Estimated by a model fitted to DFT

orthorhombic BaZnOS(110)/tetragonal CdSnAs2(101) by ML-r2SCAN+rVV10 => ideal work of separation 0.92 J m⁻²
tetragonal BiOCl(001)/rhombohedral SrUO4(01-12) by ML-r2SCAN+rVV10 => ideal work of separation 0.29 J m⁻²
trigonal NiTe2(0001)/cubic YNiBi(100) by ML-r2SCAN+rVV10 (remark: this method failed a lab check: work of separation) => ideal work of separation 1.26 J m⁻²
Ag(001) on Sc2Si2O7(110) (thortveitite structure) by ML-r2SCAN+rVV10 (remark: this method failed a lab check: a work of adhesion's change between two substrates) => ideal work of separation 0.58 J m⁻²
hexagonal Hf5Ge3(10-10)/cubic KCl(110) by ML-r2SCAN+rVV10 (remark: this method failed a lab check: work of separation) => ideal work of separation 0.6 J m⁻²
tetragonal HfO2(001)/tetragonal BaCu2O2(001) by ML-r2SCAN+rVV10 => ideal work of separation 0.98 J m⁻²
hexagonal Hf(10-11)/TiO2(110) (P4_2/mnm) by ML-r2SCAN+rVV10 (remark: this method failed a lab check: work of separation) => ideal work of separation 3.45 J m⁻²
tetragonal Ta2Ni(211)/orthorhombic SrSn(010) by ML-r2SCAN+rVV10 => ideal work of separation 1.72 J m⁻²
orthorhombic Cr3C(001)/tetragonal CoPt(101) by ML-r2SCAN+rVV10 => ideal work of separation 5.01 J m⁻²
orthorhombic PtSi(011)/tetragonal TaRu(110) by ML-r2SCAN+rVV10 => ideal work of separation 3.77 J m⁻²
Pbcn Mo2C(101) on Fdd2 Sr3P4(010) by ML-r2SCAN+rVV10 (remark: this method failed a lab check: work of separation) => ideal work of separation 2.42 J m⁻²
monoclinic Cu6Sn5(100)/orthorhombic TiSi(001) by ML-r2SCAN+rVV10 => ideal work of separation 2.09 J m⁻²
hexagonal YSi2(10-10)/monoclinic MoO2(010) by ML-r2SCAN+rVV10 => ideal work of separation 1.94 J m⁻²
cubic TmTl(111)/hexagonal NbSe2(0001) by ML-r2SCAN+rVV10 => ideal work of separation 1.94 J m⁻²
P63/mmc MnSb(10-10) on C2/c Ta2O5(110) by ML-r2SCAN+rVV10 (remark: this method failed a lab check: work of separation) => ideal work of separation 0.52 J m⁻²
rhombohedral KNdTe2(0001)/cubic Li2Te(111) by ML-r2SCAN+rVV10 => ideal work of separation 0.45 J m⁻²
P4/nmm ZrSiS(001) on P2/c ScTaO4(010) by ML-r2SCAN+rVV10 (remark: this method failed a lab check: work of separation) => ideal work of separation 1.09 J m⁻²
tetragonal VNi3(112)/rhombohedral YOF(0001) by ML-r2SCAN+rVV10 (remark: this method failed a lab check: work of separation) => ideal work of separation 0.74 J m⁻²
rhombohedral NiS(02-21)/cubic V3Sb(110) by ML-r2SCAN+rVV10 => ideal work of separation 4.68 J m⁻²
orthorhombic Mo2C(101)/hexagonal Ti2GaN(0001) by ML-r2SCAN+rVV10 => ideal work of separation 4.88 J m⁻²
cubic Ta(100)/cubic Lu2O3(100) by ML-r2SCAN+rVV10 (remark: this method failed a lab check: work of separation) => ideal work of separation 1.57 J m⁻²
rhombohedral HgIn(01-12)/cubic HoTl(110) by ML-r2SCAN+rVV10 => ideal work of separation 1.59 J m⁻²
monoclinic ZrTe3(10-1)/cubic CoGa(110) by ML-r2SCAN+rVV10 => ideal work of separation 1.31 J m⁻²
Fd-3m TiW(110) [bcc (110)] on F-43m ThNiSn(110) by ML-r2SCAN+rVV10 (remark: this method failed a lab check: work of separation) => ideal work of separation 3.5 J m⁻²